film of rhombohedral RbHoSe2(0001) on cubic SiGe(110) by ML-r²SCAN+rVV10 with HSE06 band edges (remark: 4f levels left out) → valence-band offset (RbHoSe2 minus SiGe) 0.03 eV
film of monoclinic V2O5(001) on tetragonal CaMoO4(001) by ML-r²SCAN+rVV10 with HSE06 band edges → valence-band offset (V2O5 minus CaMoO4) -1.46 eV
F-43m AlP(110) on I4/mmm BaO2(001) by ML-r²SCAN+rVV10 with HSE06 band edges → valence-band offset (AlP minus BaO2) 0.45 eV
film of matlockite-type PbBrF(001) on trigonal SrSb2O6(11-20) by ML-r²SCAN+rVV10 with HSE06 band edges → valence-band offset (PbBrF minus SrSb2O6) 1.44 eV
film of cubic BaO(100) on monoclinic PrCuS2(001) by ML-r²SCAN+rVV10 with HSE06 band edges (remark: 4f levels left out) → valence-band offset (BaO minus PrCuS2) -0.53 eV
film of λ-LaBO3(101) on tetragonal AgYTe2(001) by ML-r²SCAN+rVV10 with HSE06 band edges → valence-band offset (LaBO3 minus AgYTe2) -3.31 eV
film of cubic Li2Te(111) on rhombohedral CaCN2(01-12) by ML-r²SCAN+rVV10 with HSE06 band edges → valence-band offset (Li2Te minus CaCN2) 1.17 eV
film of orthorhombic V2MoO8(010) on cubic antiperovskite K3AuO(110) by ML-r²SCAN+rVV10 with HSE06 band edges → valence-band offset (V2MoO8 minus K3AuO) -1.54 eV
film of rhombohedral KNdS2(0001) on monoclinic Zn3Mo2O9(001) by ML-r²SCAN+rVV10 with HSE06 band edges (remark: 4f levels left out) → valence-band offset (KNdS2 minus Zn3Mo2O9) 2.45 eV
Fm-3m BaS(100) on F-43m CuI(110) by ML-r²SCAN+rVV10 with HSE06 band edges → valence-band offset (BaS minus CuI) -0.91 eV
Cmc21 ZrGeTe4(010) on P4mm BaTiO3(100) by ML-r²SCAN+rVV10 with HSE06 band edges → valence-band offset (ZrGeTe4 minus BaTiO3) 2.30 eV
Cmce Bi2TeO6(010) on Pm-3m ScF3(110) by ML-r²SCAN+rVV10 with HSE06 band edges → valence-band offset (Bi2TeO6 minus ScF3) 2.77 eV